{"compound": "Zr3In/ZnO(0001) contact", "method": "ML-r²SCAN with HSE06 band edges", "remark": "this method failed a lab check", "hole injection barrier [eV]": 2.98}
{"compound": "Ta2Ni/AlN(000-1) contact", "method": "ML-r²SCAN with HSE06 band edges", "remark": "this method failed a lab check", "hole injection barrier [eV]": 3.55}
{"compound": "Re3B/Ge(111) contact", "method": "ML-r²SCAN with HSE06 band edges", "remark": "this method failed a lab check", "hole injection barrier [eV]": 0.05}
{"compound": "NbGa3 on Ge(110)", "method": "ML-r²SCAN with HSE06 band edges", "remark": "this method failed a lab check", "hole injection barrier [eV]": 0.11}
{"compound": "NiAs/GaN(0001) contact", "method": "ML-r²SCAN with HSE06 band edges", "remark": "this method failed a lab check", "hole injection barrier [eV]": 2.30}
{"compound": "PdSn on CdZnTe2(001)", "method": "ML-r²SCAN with HSE06 band edges", "remark": "this method failed a lab check", "hole injection barrier [eV]": 0.73}
{"compound": "ScCu2Ga/3C-SiC(001) contact", "method": "ML-r²SCAN with HSE06 band edges", "remark": "this method failed a lab check", "hole injection barrier [eV]": 1.84}
{"compound": "ZrPt3/CdTe(001) contact", "method": "ML-r²SCAN with HSE06 band edges", "remark": "this method failed a lab check", "hole injection barrier [eV]": 0.78}
{"compound": "GdSi2/SiGe(110) contact", "method": "ML-r²SCAN with HSE06 band edges", "remark": "this method failed a lab check; 4f levels left out", "hole injection barrier [eV]": 0.22}
{"compound": "TaV2/Ga2AsP(001) contact", "method": "ML-r²SCAN with HSE06 band edges", "remark": "this method failed a lab check", "hole injection barrier [eV]": 0.78}
{"compound": "LaPt5 on InP(001)", "method": "ML-r²SCAN with HSE06 band edges", "remark": "this method failed a lab check", "hole injection barrier [eV]": 0.98}
{"compound": "ErGa3/Ge(110) contact", "method": "ML-r²SCAN with HSE06 band edges", "remark": "this method failed a lab check; 4f levels left out", "hole injection barrier [eV]": 0.13}